Surrogate-model predictions

1. I4/mmm Ba2ZrO4(001) on F-43m CdS(100): ML-r2SCAN+rVV10 W$_{sep}$ 0.93 J/m²
2. MoB(001) (I4$_1$/amd)/Ir$_3$Ge$_7$(100) (Im$\bar{3}$m) stack: ML-r2SCAN+rVV10 W$_{sep}$ 2.57 J/m²
3. WSi$_2$(110) (I4/mmm)/VB(010) (Cmcm) stack: ML-r2SCAN+rVV10 W$_{sep}$ 4.71 J/m²
4. Ti$_5$Si$_4$(101) (P4$_1$2$_1$2)/Ti$_5$Se$_4$(110) (I4/m) stack: ML-r2SCAN+rVV10 W$_{sep}$ 1.63 J/m²
5. TiAl(101) on a Ga$_2$O$_3$(010) (β-gallia structure) substrate: ML-r2SCAN+rVV10 (remark: this method failed a lab check: a work of adhesion's change between two substrates) W$_{sep}$ 3.07 J/m²
6. P-3m1 CaMg2As2(0001) on Fm-3m CaF2(110): ML-r2SCAN+rVV10 W$_{sep}$ 1.02 J/m²
7. CoGe$_2$(201) (Cmce)/TiGa$_3$(112) (I4/mmm) stack: ML-r2SCAN+rVV10 W$_{sep}$ 2.32 J/m²
8. TbAs(100) (Fm$\bar{3}$m)/Ta$_2$B(101) (I4/mcm) stack: ML-r2SCAN+rVV10 W$_{sep}$ 2.51 J/m²
9. Fe(100) (Im$\bar{3}$m)/Hf$_3$AlN(021) (Cmcm) stack: ML-r2SCAN+rVV10 W$_{sep}$ 4.81 J/m²
10. TaC(100) (Fm$\bar{3}$m)/V$_2$AlC(10$\bar{1}$0) (P6$_3$/mmc) stack: ML-r2SCAN+rVV10 W$_{sep}$ 1.56 J/m²
11. Fd-3m YIr2(100) on Im-3m Mo(111): ML-r2SCAN+rVV10 W$_{sep}$ 4.34 J/m²
12. Cu(111) (Fm$\bar{3}$m)/ZrPtGe(100) (Pnma) stack: ML-r2SCAN+rVV10 W$_{sep}$ 3.36 J/m²
13. SrGa$_4$(112) (I4/mmm)/ZnTe(100) (F$\bar{4}$3m) stack: ML-r2SCAN+rVV10 (remark: this method failed a lab check: work of separation) W$_{sep}$ 0.9 J/m²
14. VN(100) (Fm$\bar{3}$m)/Ni$_3$Sn$_4$(20$\bar{1}$) (C2/m) stack: ML-r2SCAN+rVV10 W$_{sep}$ 1.2 J/m²
15. Rh(111) on CaO(001) (rock salt structure): ML-r2SCAN+rVV10 (remark: this method failed a lab check: a work of adhesion's change between two substrates) W$_{sep}$ 1.17 J/m²
16. Lu(0001) (P6$_3$/mmc)/LaS(100) (Fm$\bar{3}$m) stack: ML-r2SCAN+rVV10 W$_{sep}$ 1.59 J/m²